At the ML-r²SCAN with hybrid band edges level, the Ga2AsP–a-Hf0.9Al0.1O1.19N0.51 interface (remark: a learned potential made the glass; this method failed a lab check) shows an electron barrier of 1.08 eV.
According to ML-r²SCAN with hybrid band edges, amorphous La0.8Al0.2O1.5 on Si (remark: a learned potential made the glass; this method failed a lab check) has an electron barrier of 1.98 eV.
At the ML-r²SCAN with hybrid band edges level, amorphous Ta0.9B0.1O2.4 on GaN (remark: a learned potential made the glass; this method failed a lab check) shows an electron barrier of 1.28 eV.
According to ML-r²SCAN with hybrid band edges, the 4H-SiC–a-La0.9In0.1O1.5 interface (remark: a learned potential made the glass; this method failed a lab check) has an electron barrier of -0.21 eV.
According to ML-r²SCAN with hybrid band edges, the 4H-SiC–a-Ga0.7Nb0.3O1.8 interface (remark: a learned potential made the glass; this method failed a lab check) has an electron barrier of -0.06 eV.
At the ML-r²SCAN with hybrid band edges level, amorphous Ta2O5 on InAlAs2 (remark: a learned potential made the glass; this method failed a lab check) shows an electron barrier of 0.92 eV.
At the ML-r²SCAN with hybrid band edges level, the GaAs–a-Al0.5B0.5O0.6N0.6 interface (remark: a learned potential made the glass; this method failed a lab check) shows an electron barrier of 2.63 eV.
According to ML-r²SCAN with hybrid band edges, the 4H-SiC–a-B0.5Si0.5O0.39N0.91 interface (remark: a learned potential made the glass; this method failed a lab check) has an electron barrier of 2.48 eV.
According to ML-r²SCAN with hybrid band edges, after melting in r²SCAN, the InP–a-Ga0.9Zn0.1O1.05N0.26 interface (remark: this method failed a lab check) has an electron barrier of 0.44 eV.
According to ML-r²SCAN with hybrid band edges, amorphous Ti0.7P0.3O2.15 on Si (remark: a learned potential made the glass; this method failed a lab check) has an electron barrier of 0.56 eV.
At the ML-r²SCAN with hybrid band edges level, the 4H-SiC–a-Be0.5Zr0.5O1.71Ba0.19 interface (remark: a learned potential made the glass; this method failed a lab check) shows an electron barrier of 0.77 eV.
According to ML-r²SCAN with hybrid band edges, the Ga2AsSb–a-B0.9Al0.1O1.5 interface (remark: a learned potential made the glass; this method failed a lab check) has an electron barrier of 4.48 eV.